# Predictions of a model fitted to DFT for known or invented materials (not calculations)

* K3Ho(PO4)2 (P21/m), (10-1) surface, from the bulk band edges: ML-HSE06 (remark: 4f levels left out) VBM depth below vacuum 6.0 eV
* Ba2Li2GdYS6 (P-1), (110) surface, from the bulk band edges: ML-HSE06 VBM depth below vacuum 5.4 eV
* BaCu4S3(010) slab (Cmcm, no. 63), from the bulk band edges: ML-r2SCAN VBM depth below vacuum 2.6 eV
* Sr2PrInTe5(100) slab (Cmc2_1, no. 36), from the bulk band edges: ML-r2SCAN (remark: 4f levels left out) VBM depth below vacuum 5.0 eV
* Be4WN4 (R3m), (01-12) surface, from the bulk band edges: ML-r2SCAN VBM depth below vacuum 3.9 eV
* Rb3Ga6AsS12(20-1) slab (P2_1, no. 4), from the bulk band edges: ML-HSE06 VBM depth below vacuum 5.8 eV
* Sr2CrVO6(110) slab (Fm-3m, no. 225), from the bulk band edges: ML-HSE06 VBM depth below vacuum 6.5 eV
* ordered Sn0.125Ge0.875Te(10-11) slab (R3m, no. 160), from the bulk band edges: ML-HSE06 VBM depth below vacuum 4.5 eV
* Cu2SiO3 (P1), (110) surface, from the bulk band edges: ML-HSE06 VBM depth below vacuum 6.2 eV
* K2GaNi3Se5(021) slab (C2/c, no. 15), from the bulk band edges: ML-HSE06 VBM depth below vacuum 5.1 eV
* K3Rb3Y4Tl2O12(01-1) slab (P-1, no. 2), from the bulk band edges: ML-HSE06 VBM depth below vacuum 4.5 eV
* Ba3Cu2Sb2O8(110) slab (Cm, no. 8), from the bulk band edges: ML-r2SCAN VBM depth below vacuum 4.0 eV
* LaTaO4 (P2/c), (010) surface, from the bulk band edges: ML-HSE06 VBM depth below vacuum 8.1 eV
* Y2CuGe4O12(110) slab (P-1, no. 2), from the bulk band edges: ML-r2SCAN+U VBM depth below vacuum 7.0 eV
* Ra2Li12LaAs3P4 (C2/m), (010) surface, from the bulk band edges: ML-HSE06 VBM depth below vacuum 3.2 eV
* Ca5Be2Zn2Sb4P2 (P212121), (001) surface, from the bulk band edges: ML-HSE06 VBM depth below vacuum 3.1 eV
* Tl2Ti5O11 (P21/m), (100) surface, from the bulk band edges: ML-r2SCAN+U VBM depth below vacuum 5.9 eV
* IrSF (P3m1), (0001) surface, from the bulk band edges: ML-r2SCAN VBM depth below vacuum 6.3 eV
* ordered Mg0.75Cd0.25Se(110) slab (I-42m, no. 121), from the bulk band edges: ML-r2SCAN VBM depth below vacuum 6.5 eV
* LaSiS3Br(10-10) slab (P-62c, no. 190), from the bulk band edges: ML-HSE06 VBM depth below vacuum 7.1 eV
* CsCl-type strontium oxide(211) slab, from the bulk band edges: ML-HSE06 VBM depth below vacuum 4.0 eV
* K4Ru2OCl10 (potassium μ-oxo-bis(pentachlororuthenate(IV))) (I4/mmm, no. 139), (100) facet, from the bulk band edges: ML-r2SCAN+rVV10 VBM depth below vacuum 5.8 eV
* Nb14Ga7Co14Te2P7Pb(121) slab (I-4, no. 82), from the bulk band edges: ML-HSE06 VBM depth below vacuum 4.7 eV
* NdC6N9(10-1) slab (C2, no. 5), from the bulk band edges: ML-r2SCAN (remark: 4f levels left out) VBM depth below vacuum 6.9 eV
* MnFeSe2(112) slab (P-4m2, no. 115), from the bulk band edges: ML-r2SCAN+rVV10 VBM depth below vacuum 5.3 eV
* La3B2N5(100) slab (P2_1/c, no. 14), from the bulk band edges: ML-HSE06 VBM depth below vacuum 3.5 eV
* Sn2(BF4)F3(101) slab (Pnma, no. 62), from the bulk band edges: ML-HSE06 VBM depth below vacuum 7.6 eV
* SnSeS2(101) slab (P2_1/m, no. 11), from the bulk band edges: ML-HSE06 VBM depth below vacuum 5.5 eV
* Cd2Si3Se8(104) slab (P-4, no. 81), from the bulk band edges: ML-r2SCAN+rVV10 VBM depth below vacuum 6.4 eV
* BaHF (barium hydride fluoride) (P4/nmm, no. 129), (001) facet, from the bulk band edges: ML-r2SCAN VBM depth below vacuum 4.8 eV
* Ho2MnS4(010) slab (Cmc2_1, no. 36), from the bulk band edges: ML-r2SCAN (remark: 4f levels left out) VBM depth below vacuum 6.1 eV
* NaMn6ZnMo2F26(100) slab (I4/mmm, no. 139), from the bulk band edges: ML-r2SCAN+U VBM depth below vacuum 6.9 eV